Estimates, from a fitted model

# ML-estimated lattice constant [ångströms]; ML-estimated thermal conductivity [W m⁻¹ K⁻¹]
CaGaYbO4 (space group No. 166): 4.555 4.4
As0.2522Bi0.0078In1.72S3 (space group No. 164): 6.71 1.1
Hf10Ga6N (space group P-31m): 7.69 9
Zr9B8Fe2Ru18 (space group No. 127): 9.42 15
CeNi0.768Pd0.032Bi2 (space group No. 129): 4.666 5.8
LiAl0.91Zn0.09 (space group No. 227): 8.11 27
Sn4Ni2Be (space group No. 166): 5.427 41
EuIn (space group Fm-3m): 4.462 13
Zr0.2Ta0.8C0.82 (space group No. 225): 5.780 26
Ta2Ni2YbC (space group No. 139): 4.139 13
Pt6Fe4Al12Dy5Si5 (space group No. 123): 5.372 10
Rh3Gd3Sb4 (space group No. 220): 8.99 2.8
Hf4Pt2O (space group Fd-3m): 12.64 2.3
SGa2Ru (space group No. 225): 5.641 5.9
TiFe4P8 (space group No. 88): 7.32 7.3
Ir4Sr3Si4 (space group No. 217): 7.74 4.2